Learned estimates of DFT results for known or invented materials

CdGa$_2$SiAs$_4$(102) surface (#121)
functional: ML-r2SCAN+rVV10
IP: 5.27 eV

sodium in silver at 650 K
functional: ML-r2SCAN
free energy of grain boundary segregation: -0.25 eV